Estimates, from a fitted model

CsBr3 is characterized by a room-temperature ML-estimated bulk modulus of 5.1 GPa.
"FeTe0.874Se0.046 (P4/nmm)","ML-estimated modulus of compression","32.7 GPa"